formula; space group; case; theory; remark; result
LaNb2O6 (4 0 -3); C2/m, No. 12; -; ML-r2SCAN+rVV10; -; surface formation energy 1.0 J/m²
KFeNiMo2C2O13 (0 0 1); P21/m, No. 11; -; ML-r2SCAN+U+rVV10; -; surface formation energy 0.3 J/m²
a-Se-Si-Te-Ge-Ga (20 at.% Si, 19 at.% Te, 17 at.% Ge and 9 at.% Ga, balance Se); -; -; ML-HSE06; a learned potential made the glass; estimated gap without tail states 1.9 eV
FeMo2B2; P4/mbm; (211) surface; ML-r2SCAN; -; work function Φ 4.6 eV
Pa2CI3 (1 0 -1); C2/m, No. 12; -; ML-r2SCAN; -; work function Φ 3.8 eV
RuAl(110)/Ca-terminated CaZrO3(010) (orthorhombic perovskite structure) stack; -; -; ML-r2SCAN+rVV10 with HSE06 band edges; -; φ_Bn 1.9 eV
a-AlSiON (33.1 at.% Al, 10.5 at.% Si, 28.2 at.% O and 28.2 at.% N); -; -; ML-r2SCAN; a learned potential made the glass; static dielectric constant 9
Sr3Hf2O7; I4/mmm; -; ML-PBE0; without LO-TO splitting; top zone-centre optical mode 747 cm^-1
Au(Pb) alloy at 800 K; -; -; ML-r2SCAN; -; free energy of grain boundary segregation -0.4 eV
Hf6Sc7Ni; P-3m1, No. 164; -; ML-r2SCAN; -; bulk modulus B 79 GPa
CuFeGaO4 (1 0 0); Imma, No. 74; -; ML-r2SCAN+U; -; surface formation energy 1.3 J/m²
amorphous boron silicon strontium oxide (B0.68Si0.24Sr0.08O1.58); -; -; ML-r2SCAN with HSE06's shift; "a learned potential made the glass; this method failed a lab check"; estimated optical band gap (Tauc) 7.4 eV
amorphous tungsten boron oxide (W0.61B0.39O2.415); -; -; ML-r2SCAN+rVV10; a learned potential made the glass; E 36 GPa
ordered MgBeSe0.5S1.5; Pmn21, No. 31; -; ML-r2SCAN and r2SCAN+rVV10; -; low-frequency dielectric constant 7
KNa2O(OH); I4mm, No. 107; -; ML-r2SCAN; -; electron effective mass 0.5 m_0
La6Bi5Sb; C2/m, No. 12; -; ML-r2SCAN+rVV10; -; bare plasma frequency ω_pl 1.1 eV
a-Te-S-Ge (26 at.% S and 25 at.% Ge, balance Te); -; -; ML-r2SCAN+rVV10; a learned potential made the glass; density 4.6 g/cm3
Hf2ZrC (0 1 0); Cmmm, No. 65; -; ML-r2SCAN; -; work function Φ 3.4 eV
Mn2RuTe6; P-31m; (0001) surface; ML-RPBE; -; carbon adsorption energy calculated with the RPBE functional 4.4 eV
Au(001) on BaO-ended BaTiO3(001) (cubic perovskite structure); -; -; ML-r2SCAN+rVV10; this method failed a lab check; work of separation (WoS) 0.7 J/m²
Ca2PtAgGa4; Amm2; -; ML-r2SCAN; -; ΔH_f -0.6 eV/atom
junction between CdSe and AlSb, (110) orientation, at the in-plane lattice constant of ZnTe; -; -; ML-HSE06 + SOC; this method failed a lab check; conduction band lineup (AlSb measured from CdSe) 1.3 eV
monolayer BiOI supported on graphite; -; -; ML-r2SCAN+rVV10 with HSE06 band edges; this method failed a lab check; φ_Bn -0.1 eV
AgGa5Se8; C2, No. 5; -; ML-r2SCAN; -; hole eff. mass 0.9 m_0
Cr2Mo2Te5; C2/m, No. 12; -; ML-r2SCAN+rVV10; -; ΔH_f -0.3 eV/atom
4H-SiC covered by amorphous Sc0.5B0.5Se0.33N0.78; -; -; ML-r2SCAN with hybrid band edges; "a learned potential made the glass; this method failed a lab check"; conduction band offset (Sc0.5B0.5Se0.33N0.78 relative to 4H-SiC) 0.6 eV
crystalline Ti3YN4 on amorphous HfO2; -; -; ML-r2SCAN; "a learned potential made the glass; this method failed a lab check"; eWF 3.5 eV
junction between β-Ga2O3 and β-Al1.25In0.5Ga0.25O3, (010) orientation, at the in-plane lattice constant of β-Al1.25Ga0.75O3; -; -; an ML model of a dielectric-dependent hybrid + SOC; this method failed a lab check; valence band lineup (β-Ga2O3 measured from β-Al1.25In0.5Ga0.25O3) 0.1 eV
junction between Pb0.5Ba0.5TiO3 and NaNbO3, (001) orientation, at the in-plane lattice constant of SrTiO3; -; -; an ML model of a dielectric-dependent hybrid + SOC; this method failed a lab check; valence band lineup (Ba0.5Pb0.5TiO3 measured from NaNbO3) 1.2 eV
RbBC4Sb4; I41/a, No. 88; -; ML-r2SCAN; -; estimated bandgap 0.6 eV
MgAu6In; Amm2, No. 38; -; ML-r2SCAN; -; estimated bandgap 0.0 eV
Na5CuSb3; P63/mcm, No. 193; (Cu_Sb + Sb_Cu) defect complex, charge: 0; ML-r2SCAN; -; close anti-site pair energy 1.3 eV